Properties predicted by machine learning for real and hypothetical materials (not calculations).

With ML-DFT (r2SCAN), we obtain for the amorphous SiO2/HfO2 interface modified by an oxide layer of 75 at.% Tl and 25 at.% Sn on a cation basis (remark: a learned potential made the glass; this method failed a lab check; the HfO2 is largely crystalline) a threshold voltage shift of -0.964 V.

With ML-r2SCAN+rVV10 with HSE06 band edges, we obtain for a monoclinic HfTe3(001)/tetragonal MgSb2O6(001) Schottky contact (remark: this method failed a lab check) an n-type barrier height of 1.17 eV.

Calculations on rhombohedral CaCu3MnTc3O12 (#148) with ML-r2SCAN+U yield a Drude plasma energy ħΩ_p of 1.39 eV.

With ML-hybrid DFT (HSE06), we obtain for C vacancy in KAuC2 (P4/mmm) (remark: further charges may be stable) a (-/0) acceptor level above the valence band of 2.28 eV.

Calculations on Cs2TlYbF6 (Fm-3m) with ML-hybrid DFT (HSE06) yield a predicted electronic band gap of 4.64 eV.

With ML-HSE06+SOC, we obtain for Hg0.3125Mg0.6875S0.625Te0.375/AlAs0.125Sb0.875 on GaSb(001) (remark: this method failed a lab check) a conduction band offset (AlAs0.125Sb0.875 relative to Hg0.3125Mg0.6875S0.625Te0.375) of 0.88 eV.

Calculations on the single-layer TiS3/Ru(10-11) interface with ML-r2SCAN+rVV10 yield an ideal work of separation (unrelaxed) of 4.17 J/m^2.

With ML-DFT (r2SCAN), we obtain for triclinic PuO2 (plutonium oxide) (#2) a hole effective mass mh* of 5.3 m₀.

With ML-DFT (r2SCAN), we obtain for the (100) facet of tetragonal PtO2 (platinum oxide) (#136) a vacuum work function of 6.93 eV.

With ML-DFT (PBEsol), we obtain for weberite Pb2Sb2O7 (#46) a bulk modulus B0 of 128 GPa.

Calculations on triclinic Li3CuIn3O8 (lithium copper indium oxide) (#2) with ML-hybrid DFT (HSE06) yield a predicted electronic band gap of 2.04 eV.

Calculations on orthorhombic Mn3La2S6 (manganese lanthanum sulfide) (#36) with ML-r2SCAN+rVV10 yield a bulk modulus B0 of 68 GPa.

Calculations on Ba2SrCa2Cd4P6 (P21/c) with ML-r2SCAN+rVV10 (remark: without LO-TO splitting) yield a highest optical phonon frequency at Γ of 291 1/cm.

Calculations on monoclinic KAcMg3H2N4 (#8) with ML-DFT (r2SCAN) yield a G-modulus of 33.8 GPa.

Calculations on the (100) surface of ScTiN (I4/mmm) with an ML model of the study of adsorption in HSE06+D4 (starting from r2SCAN+rVV10's structures) yield an energy of adsorption of CO from the D4-corrected HSE06 hybrid functional of -3.79 eV.

Calculations on melt-quenched amorphous Ca-doped P2O5 (24 cation % Ca) with ML-r2SCAN+rVV10 (remark: a learned potential made the glass) yield a dens. of 2.72 g/cc.